Machine-learning estimates, not calculations

| Crystal | Space group | System | Functional | Remark | Result |
|---|---|---|---|---|---|
| 3C-SiC | F-43m | nearest-neighbor pair of substitutional sulfur on the carbon sublattice and oxygen on the silicon site | surrogate HSE06 | shallow levels aren't counted | thermodynamic +1/0 level above the valence band 2.05 eV |
| monoclinic HfO2 | P21/c | nearest-neighbor pair of a Cr_i interstitial and substitutional Re on the Hf sublattice | ML-estimated HSE06 | shallow levels aren't counted | transition level above valence band (+6/+5) 1.23 eV |
| θ-Al2O3 | - | substitutional F on the O sublattice next to an O atom at an interstitial site | estimated HSE06 | shallow levels aren't counted | transition level above valence band (+1/-1) 2.22 eV |
| alpha-quartz GeO2 | P3121 | Na occupying one Ge site with substitutional Hf on the Ge site as its nearest neighbour | estimated HSE06 | shallow levels aren't counted | -2/-3 ionization level above the VBM 3.53 eV |